Surrogate-model predictions

formula & space group & case & functional & remark & result \\
\hline
monoclinic HfO2 & - & B on Hf's site next to F on O's site & ML-predicted HSE06 & shallow levels aren't counted & +1/0 thermodynamic level (from VBM) 0.71 eV \\
4H-SiC & P63mc & first-neighbour pair formed by one Cu atom in an interstitial position and the Cl_C substitutional defect & ML-estimated HSE06 & - & binding energy (positive if they attract) (Cl_C(0) + Cu_i(+1) → Cl_C–Cu_i(+1)) 1.44 eV \\
α-Al2O3 & - & H interstitial defect paired with a vanadium interstitial defect & ML-estimated HSE06 & - & binding energy (positive if they attract) (H_i(-1) + vanadium_i(+1) → H_i–vanadium_i(0)) 1.81 eV \\
wurtzite GaN & - & complex of an interstitial Cu atom and the C-on-N substitution at nearest-neighbour separation & surrogate HSE06 & - & binding energy associated with C_N(-1) + Cu_i(+1) → C_N–Cu_i(0) 1.05 eV \\
monoclinic ZrO2 & - & Sr in place of one Zr atom beside substitutional Ga on the O sublattice & estimated HSE06 & - & binding energy at E_F = the host's own trapped hole's level 1.04 eV \\
β-Ga2O3 & - & Cd_Ga-Nb_Ga pair & ML-predicted HSE06 & shallow levels aren't counted & charge transition level (+2/+1) below the conduction band minimum 3.92 eV \\
Si-I & - & nearest-neighbour configuration of a single Se atom replacing Si and F at an interstitial site & estimated HSE06 & - & defect-pair binding energy for Se_Si(0) + F_i(+1) → Se_Si–F_i(+1) 1.49 eV \\